Surrogate-model predictions

Crystal  Method  Remark  Work of separation [J/m²]
orthorhombic Gd₃GaO₆(110)/pyrochlore Ca₂Nb₂O₇(110) interface  ML-r2SCAN+rVV10  -  1.13
hexagonal Ru₇B₃(101̄0)/β-FeSi₂(010) interface  ML-r2SCAN+rVV10  this method failed a lab check: work of separation  4.3
L10 NbIr(100)/tetragonal Bi₂O₂Se(103) interface  ML-r2SCAN+rVV10  this method failed a lab check: work of separation  2.7
Bi(0001) on Pt-ended PtCoO2(0001) (delafossite structure)  ML-r2SCAN+rVV10  this method has passed no lab check, and failed one on pairs that react  2.77